| compound | symmetry | system | method | remark | result |
|---|---|---|---|---|---|
| non-crystalline Sb38Ge29Te20S13 | - | - | ML-r²SCAN+rVV10 | a learned potential made the glass | formation energy 0.04 eV per atom |
| cubic barium selenide | Fm-3m | Se interstitial, growth conditions giving the lowest defect formation energy | ML-r²SCAN+rVV10 with HSE06 band edges | further charges may be stable | defect formation energy E^f for a mid-gap Fermi level 1.40 eV |
| non-crystalline 70.7TiO2-20.7WO3-8.7Ta2O5 (mol%) | - | - | ML-r²SCAN with HSE06's shift | a learned potential made the glass; this method failed a lab check | predicted optical gap E_opt from Tauc extrapolation 4.02 eV |
| Mg6Nb2Si3Ge2O20 | Pbam | - | ML-r2SCAN | - | effective hole mass 12.9 m₀ |
| hexagonal Ti4NdPN2 | P6_3/mmc | - | ML-r2SCAN | - | rigidity modulus 92 GPa |
| C14H8Cl4N2OS | P-1 | (10-1) surface, from the bulk band edges | ML-r2SCAN | - | ionization potential 5.46 eV |
| orthorhombic HfAl2Si7 | Amm2 | (100) slab | ML-PBEsol | - | work function φ 4.53 eV |
| Mo(N3)2 | P-3m1 | (10-11) surface | ML-RPBE | - | E_ads of CO (RPBE) -0.25 eV |
| two-layer SnTe2 | - | - | ML-r²SCAN+rVV10 | this method failed a lab check | reversible work of separation per unit interface area 0.323 J/m2 |
| AmAlO3 | R-3c | Ag on Al's site | ML-HSE06 | further charges may be stable | (1+/0) CTL above the VBM 0.03 eV |
| largely disordered Tl3Ir on amorphous Al2O3 | - | - | ML-r2SCAN | a learned potential made the glass; this method failed a lab check | effective gate work function φm,eff 3.82 eV |
| cubic Ba2LaNbO6 | Fm-3m | Cu incorporated on the La sublattice, growth conditions giving the lowest defect formation energy | ML-r²SCAN with HSE06 band edges | further charges may be stable | defect formation energy E^f for a mid-gap Fermi level 0.49 eV |
| tetragonal Ba3SrHf4O12 | I4mm | vacancy-mediated O self-diffusion, ion charge: -2, path: the easiest | ML-HSE06 on a learned potential's paths | - | migration barrier Em 0.68 eV |
| LaRhO3 | Pnma | interstitial Rh, in the growth that favours it most | ML-r²SCAN with HSE06 band edges | further charges may be stable | defect formation energy E^f for a mid-gap Fermi level 5.53 eV |
| NbBO4 | I41/amd | (112) surface, from the bulk band edges | ML-HSE06 | - | ionization potential 8.85 eV |
| tetragonal AlGa2Ge4Sb2Pd27 | P4/mmm | - | ML-PBEsol | - | rigidity modulus 64 GPa |